formula, symmetry, case, functional, defect formation enthalpy ΔHf [eV]
Na2BeSiO4, No. 29, "neutral v_Na, Na-rich limit", ML-r2SCAN, 4.76
SrLaAl3O7, Cmm2, "neutral La vacancy, La-rich", ML-r2SCAN, 14.80
CaZn2WN4, No. 31, "neutral v_N, N-rich limit", ML-r2SCAN, 3.22
LiB3O4, No. 47, "neutral v_O, O-rich limit", ML-r2SCAN, 6.04
Co3Se4, No. 227, "neutral v_Co, Co-rich limit", ML-r2SCAN, 1.49
Mg3ZrTi2O9, No. 41, "neutral v_O, O-rich limit", ML-HSE06, 5.95
RuSiO6, No. 5, "neutral v_Ru, Ru-rich limit", ML-r2SCAN, 8.10
O12GeTi3P4, No. 229, "neutral v_P, P-rich limit", ML-r2SCAN, 0.37
Mn2Co3Al, No. 65, "neutral v_Co, Co-rich limit", ML-r2SCAN, 1.89
Ga4Se3S3, No. 15, "neutral v_S, S-rich limit", ML-r²SCAN+D4, 1.96
Sr3SiO, Fddd, "neutral O vacancy, O-rich", ML-r2SCAN, 7.02
Cu2GaSeS2, Cc, "neutral Cu vacancy, Cu-rich", ML-r2SCAN, 1.35
ZnIn2Ga, No. 160, "neutral v_Ga, Ga-rich limit", ML-r2SCAN, 0.33
PbMg(CO3)2, R-3, "neutral O vacancy, O-rich", ML-r²SCAN+rVV10, 4.74
K2Zr3N4Te, P4/nmm, "neutral N vacancy, N-rich", ML-r2SCAN, 3.62
SrPtIr3, No. 63, "neutral v_Ir, Ir-rich limit", ML-r2SCAN, 0.98
CuIr2O4, No. 227, "neutral v_Ir, Ir-rich limit", ML-r2SCAN, 0.42
DyCo2Si2, I4/mmm, "neutral Si vacancy, Si-rich", ML-r2SCAN, 3.75
LiAlS2, No. 33, "neutral v_Li, Li-rich limit", ML-r²SCAN+rVV10, 4.28
orthorhombic Fe2Mo3O12, -, "neutral v_O, O-rich limit", ML-r2SCAN, 3.95
C4H8Br2O2Zn, No. 14, "neutral v_H, H-rich limit", ML-r²SCAN+rVV10, 1.89
In2SnS, No. 122, "neutral v_In, In-rich limit", ML-r²SCAN+rVV10, 1.59
Nb3O7, P21/m, "neutral O vacancy, O-rich", ML-r²SCAN+rVV10, 5.16
MAX-phase V2GaC, -, "neutral Va_V, V-rich limit", ML-r2SCAN, 3.37